ML-r²SCAN gives LaCuZn4 (P-6m2) a reflectance (650 nm) of 58.3 %. ML-r²SCAN predicts that Sr3Ir4Al2 (C2/m) has a reflectance (650 nm) of 47.7 %. ML-r²SCAN gives Zr3NiSi2 (Pnma) a reflectance (650 nm) of 51.0 %. ML-r²SCAN gives Y4ZnCoPd6 (I4/mcm) a reflectance (650 nm) of 55.1 %.